Every entry in this file is a machine-learned estimate of what the listed functional would return, not a calculated or measured result. Some random noise has been added.

For a single F interstitial at the interface between Pd and SiGe(100) (remark: an idealized interface), the solute segregation energy (energy with the dopant at its preferred interface site less that with it in the semiconductor) expected from ML-predicted r2SCAN is -0.7 eV.
For a complex of sodium at an interstitial site and an oxygen-for-silicon substitution (Na_{i}–O_{Si}) in zinc-blende Si0.5Ge0.5 (F-43m, an ordered alloy), the binding energy of the complex for neutral pair from neutral constituents (positive if bound) at the ML-predicted HSE06 level of theory is about 1.8 eV.
In the ML-predicted r2SCAN description of interstitial Ag placed at the BaGe (relaxed from COD 2311050)-on-Si(100) interface (remark: an idealized interface), the segregation energy per dopant atom is -2.3 eV.
This section concerns the interface between Li(110) and B-ended TiB2(0001) (aluminium diboride type) containing 7.6e14 atoms/cm² of Al (remark: not checked against measurements), whose separation energy per unit area (after relaxation, impurity kept on the side that minimizes the energy) in ML-predicted r2SCAN is 2.3 J m-2.
In the case of S on the Si sublattice at the interface of Hf5Ge3 (Mn5Si3 type) on Si(111) (remark: an idealized interface), the energy of segregation (dopant at the optimal interface site minus dopant in the semiconductor) from ML-predicted r2SCAN is -3.39 eV.
Property: E_bind (isolated defects minus complex) for neutral defects; system: a tantalum substitutional on silicon adjacent to a magnesium substitutional on silicon in zinc-blende Si₀.₅Ge₀.₅ (ordered alloy structure); ML-predicted HSE06 value: 0.91 eV.
Within ML-predicted r2SCAN, the segregation energy (best interface site versus semiconductor bulk, negative values favour pile-up) for interstitial Li at the buried interface of Ir-covered Si(111) (remark: an idealized interface) comes to -1.0 eV.
For a vacancy whose nearest neighbours include three B and one Bi in Ge, we find the ML-predicted HSE06 total binding energy (energy released on assembling the neutral cluster from isolated neutral defects) to be 2.3 eV.
Q: What is the ML-predicted r2SCAN relaxed interfacial work of separation for Ta(110) in contact with AlN(11-20) (wurtzite type) across an interface containing S at a dose of 7.5e14 cm^-2 (remark: not checked against measurements)? A: 0.3 J m-2.
With ML-predicted HSE06, the binding energy for neutral defects (energy cost of separating the pair) for P on F's site next to Zr on Ca's site in CaF2 (Fm-3m) is 4.0 eV.
For one Cr atom in an interstitial position at the Si(100) face beneath a layer of YPt2 (remark: an idealized interface), ML-predicted r2SCAN gives the segregation energy (minimum dopant energy over interface sites minus its energy within the semiconductor) as -1.4 eV.
ML-predicted HSE06 predicts the pair binding energy (neutral pair from neutral constituents, positive = bound) for a complex of substitutional Bi on the O site and substitutional vanadium on the Si site in alpha-quartz silica to be 4.4 eV.
Entry for the complex formed by an In dopant on a Si site and the Zr interstitial in zinc-blende GeSi (F4̄3m, alloy with ordered site occupancy): ML-predicted HSE06 binding energy (positive if they attract) (between neutral defects) = about 1.7 eV.
According to ML-predicted r2SCAN, the relaxed interfacial work of separation for the Pt(111)/Ta3N5(110) (pseudobrookite type) interface with an amount of F equivalent to 0.56 ML (remark: not checked against measurements) equals 0.67 J m-2.
